Estimates, from a fitted model

# ML-estimated bulk modulus [gigapascals]; ML-estimated thermal conductivity [W/m·K]; ML-estimated atomic volume [Å³]
Bi₄BrLi₄NO₆ is 44.2 1.04 16.01
SrH₄SeO₆ is 36.3 1.07 11.52
SrMgSi is 46.0 2.72 25.4
ReB₁₂ is 256 38.1 7.36
Ni₂Pt is 217 92 12.45
SrMg2Be9As2P6 is 77 5.8 15.39
Pm₂S₃ is 84 2.05 22.8
HfGeLi is 96 9.8 16.89
Mn₀.₈₃Sb₆.₁₇Mo₃ is 116 3.48 21.4
Gd₃As₄Ga is 77 2.07 23.6
K₀.₁Rb₀.₉ClO₄ is 19.0 1.27 16.53
ScTaO₄ is 195 5.1 11.54
SrPr2Al2O7 is 165 3.76 11.83
LaZrSb is 70 7.7 27.6
Sm2BaAl2O7 is 157 3.16 12.22
CdO₀.₈Se₀.₂ is 115 3.13 15.50